# Values estimated by a neural network

Calculations on a (111) slab of Mg2CoGa3 (Cmcm, orthorhombic) with ML-r2SCAN yield a specific surface energy of 1.03 J/m^2. With ML-r2SCAN+rVV10 with HSE06 band edges, we obtain for R-3m PdCoO2(0001) on Cmc21 Bi2GeO5(110) (remark: this method failed a lab check) an electron barrier height of 0.93 eV. Calculations on monolayer PtTe2 on TiSe2 with ML-r2SCAN+rVV10 with HSE06 band edges (remark: this method failed a lab check) yield an electron barrier height of 0.98 eV. Calculations on aluminium monosulfide (P6_3/mmc, hexagonal) with ML-r2SCAN+rVV10 yield an electron effective mass m* of 0.58 m₀. With ML-r2SCAN+rVV10, we obtain for cubic ZrB12(110) on a hexagonal TiSe(10-10) substrate (remark: this method failed a lab check) a separation work of 2.13 J/m^2. With ML-r2SCAN+rVV10 with HSE06 band edges, we obtain for a graphite contact to GeS monolayer (remark: this method failed a lab check) an electron barrier height of 1.55 eV. With ML-r2SCAN, we obtain for a (110) slab of LiBiPt2O4 (P4/nmm, tetragonal) a NH3 adsorption energy (r2SCAN) of -1.51 eV. Calculations on a (111) slab of TiB6 (Pm-3m, cubic) with ML-RPBE yield a H adsorption energy (RPBE) of -0.17 eV.